Formula  Theory  Remark  Rigid work of separation [J m⁻²]
alumina with a CrLa metal gate  ML-r²SCAN  a learned potential made the glass  2.8
silica with an AlNi metal gate  ML-r²SCAN  a learned potential made the glass  0.6